{"compound": "(101̄1)-oriented FeNi₂BaH₈ surface", "space_group": "P3̄m1, #164", "system": "from the bulk band edges", "method": "ML-r2SCAN", "ionization potential [eV]": 3.95}
{"compound": "(210)-oriented CuAl₂ErO₅ surface", "space_group": "Pnma, #62", "system": "from the bulk band edges", "method": "ML-r2SCAN", "remark": "4f levels left out", "ionization potential [eV]": 4.70}
{"compound": "(211)-oriented Co₈In₁₆As₂₁P₃ surface", "space_group": "P4₂/nmc, #137", "system": "from the bulk band edges", "method": "ML-HSE06", "ionization potential [eV]": 5.08}
{"compound": "(010)-oriented aluminum tantalate surface", "space_group": "C2/m, #12", "system": "from the bulk band edges", "method": "ML-HSE06", "ionization potential [eV]": 8.29}
{"compound": "(011̄)-oriented nickel pyrovanadate surface", "space_group": "P1̄, #2", "system": "from the bulk band edges", "method": "ML-r2SCAN", "ionization potential [eV]": 7.43}
{"compound": "AgGaO2", "space_group": "Pna21", "system": "(100) surface, from the bulk band edges", "method": "ML-r2SCAN", "ionization potential [eV]": 6.24}
{"compound": "(010)-oriented ScY₂Rb₃Se₃S₃ surface", "space_group": "C2/m, #12", "system": "from the bulk band edges", "method": "ML-r2SCAN", "ionization potential [eV]": 4.44}
{"compound": "(112̄2)-oriented GeZrO₄ surface", "space_group": "P3₁21, #152", "system": "from the bulk band edges", "method": "ML-HSE06", "ionization potential [eV]": 9.18}
{"compound": "Sr2LaSbO6", "space_group": "P21/c", "system": "(010) surface, from the bulk band edges", "method": "ML-HSE06", "ionization potential [eV]": 6.69}
{"compound": "AlMoC2N5", "space_group": "P21", "system": "(10-1) surface, from the bulk band edges", "method": "ML-HSE06", "ionization potential [eV]": 6.05}
{"compound": "(191)-oriented gallium antimonate surface", "space_group": "Cmmm, #65", "system": "from the bulk band edges", "method": "ML-r2SCAN", "ionization potential [eV]": 8.00}
{"compound": "Y4Ag6MnS10", "space_group": "P-1", "system": "(1-13) surface, from the bulk band edges", "method": "ML-r2SCAN", "ionization potential [eV]": 5.31}